Surrogate-model predictions

cubic aluminum arsenide, Cl interstitial defect next to S on the As site by ML-predicted HSE06 -> binding energy (positive if they attract) (S_As(+1) + Cl_i(-1) → S_As–Cl_i(0)) 0.88 eV
ferroelectric orthorhombic hafnium oxide, Se on the O site next to Lu on the Hf site by ML-HSE06 -> binding energy (positive if they attract) (Lu_Hf(-1) + Se_O(0) → Lu_Hf–Se_O(-1)) 0.09 eV
magnesium oxide (Fm-3m), Li on the Mg site next to Ga on the O site by ML-predicted HSE06 -> binding energy (positive if they attract) (Ga_O(-1) + Li_Mg(-1) → Ga_O–Li_Mg(-2)) -0.29 eV
low quartz (silica), Sc on the Si site next to Cu on the Si site by ML-HSE06 -> binding energy (positive if they attract) (Fermi level at mid-gap) -0.41 eV
zinc-blende boron arsenide, S on the As site next to La on the B site by surrogate HSE06 -> binding energy (positive if they attract) (La_B(0) + S_As(-1) → La_B–S_As(-1)) 1.09 eV
zinc-blende SiGe, Ge vacancy defect next to Se on the Si site, alloy in an ordered configuration by estimated HSE06 -> binding energy (positive if they attract) (Se_Si(0) + v_Ge(-2) → Se_Si–v_Ge(-2)) 2.4 eV
wurtzite BeO (P63mc), C on O's site next to Na on Be's site by surrogate HSE06 -> binding energy (positive if they attract) (C_O(+3) + Na_Be(-1) → C_O–Na_Be(+2)) 4.1 eV
2H-molybdenum disulfide, H interstitial defect next to As on the Mo site by ML-predicted HSE06 -> binding energy (positive if they attract) (Fermi level at the valence band's top) 0.88 eV
diamond cubic silicon (Fd-3m), substitutional Pt atom next to a substitutional Ag atom by surrogate HSE06 -> binding energy (positive if they attract) (Ag_Si(0) + Pt_Si(0) → Ag_Si–Pt_Si(0)) 1.54 eV
hexagonal La2O3 (P-3m1), Be on La's site next to interstitial Fe by ML-predicted HSE06 -> binding energy (positive if they attract) (Be_La(-2) + Fe_i(0) → Be_La–Fe_i(-2)) 1.18 eV
cubic diamond (carbon), Na interstitial defect next to a substitutional vanadium atom by ML-predicted HSE06 -> binding energy (positive if they attract) (vanadium_C(0) + Na_i(+1) → vanadium_C–Na_i(+1)) 0.79 eV
m-zirconia, Cl interstitial defect next to W on the Zr site by ML-predicted HSE06 -> binding energy (positive if they attract) (W_Zr(0) + Cl_i(0) → W_Zr–Cl_i(0)) 0.53 eV
HZO (Pc), Na on the Hf site next to N on the O site, alloy in an ordered configuration by estimated HSE06 -> binding energy (positive if they attract) (N_O(+3) + Na_Hf(-3) → N_O–Na_Hf(0)) 2.57 eV
rhombohedral lanthanum aluminate (R-3c), Ti on the Al site next to B on the La site by ML-HSE06 -> binding energy (positive if they attract) (between neutral defects) 0.49 eV
alpha-alumina (R-3c), Ni interstitial defect next to a Ni interstitial defect by ML-HSE06 -> binding energy (positive if they attract) (Ni_i(-1) + Ni_i(0) → Ni_i–Ni_i(-1)) 0.9 eV
diamond-cubic Ge (Fd-3m), La on Ge's site next to a vacancy of Ge by estimated HSE06 -> binding energy (positive if they attract) (La_Ge(0) + v_Ge(0) → La_Ge–v_Ge(0)) 2.96 eV
alpha-gallium nitride, Br on the N site next to As on the N site by ML-predicted HSE06 -> binding energy (positive if they attract) (As_N(0) + Br_N(0) → As_N–Br_N(0)) 0.17 eV
wurtzite aluminum nitride (P63mc), Li interstitial defect next to Zn on the Al site by ML-HSE06 -> binding energy (positive if they attract) (Fermi level at the conduction band's bottom) 0.75 eV
3C-silicon carbide, P on the Si site next to Be on the Si site by ML-estimated HSE06 -> binding energy (positive if they attract) (between neutral defects) 2.37 eV
rutile (titanium dioxide), W on the Ti site next to Ga on the Ti site by surrogate HSE06 -> binding energy (positive if they attract) (Ga_Ti(+1) + W_Ti(+2) → Ga_Ti–W_Ti(+3)) 0.07 eV
IGZO (P2/m), P on the In site next to Cd on the Zn site, alloy in an ordered configuration by ML-HSE06 -> binding energy (positive if they attract) (Fermi level at the valence band's top) 0.02 eV
zircon (ZrSiO4), Co interstitial defect next to a Si vacancy defect by estimated HSE06 -> binding energy (positive if they attract) (Fermi level at mid-gap) 4.63 eV
boron nitride (F-43m), Si on the B site next to Cd on the B site by estimated HSE06 -> binding energy (positive if they attract) (Fermi level at mid-gap) 0.66 eV
antiferrodistortive strontium titanate, Li interstitial defect next to Sn on the Ti site by estimated HSE06 -> binding energy (positive if they attract) (between neutral defects) -0.12 eV